Source of all values: a machine-learned model estimating the named method's output, not calculations or measurements. Some random noise has been added.

We report the ML-estimated r2SCAN work of adhesion (energy per area to part the interface into relaxed surfaces, leaving the impurity where the energy is lower) for Ir(111) in contact with rutile-type RuO2(110) across an interface containing F at 2.6 atoms per nm² (remark: not checked against measurements) as 1.1 J/m².
The ML-estimated r2SCAN data give the bulk-to-interface transfer energy (dopant energy at the best interface site minus that in the semiconductor) for the Pd_i defect at the Pt2Si/Si(110) interface (remark: an idealized interface) as -1.2 eV.
When Ta occupying one Si site and an extra H atom between lattice sites on neighbouring sites in SiGe, ordered as zinc blende (the real alloy is random) (remark: all defects neutral) is treated with ML-estimated HSE06, the binding energy is about 1.8 eV.
Our ML-estimated HSE06 estimate of the binding energy (drop in energy from two distant neutral defects to one neutral pair) for the Cl_Se substitutional defect as a nearest neighbour of Hf occupying one W site in WSe2 (P63/mmc) is 1.67 eV.
As for an extra Fe atom between lattice sites at the interface of Ge(110) with an overlayer of NbN (remark: an idealized interface), the interfacial segregation energy (energy at the preferred interface site, taking the semiconductor interior as zero) with ML-estimated r2SCAN comes out at -3.00 eV.
At the ML-estimated r2SCAN level, the interfacial dopant segregation energy for an extra Zr atom between lattice sites at the plane of contact between Yb3Si5 and Ge(001) (remark: an idealized interface) is -1.4 eV.
We report the ML-estimated HSE06 pairwise binding energy for Ge with an extra N atom between lattice sites sitting right next to a substitutional Na atom (remark: all defects neutral) as 2.18 eV.
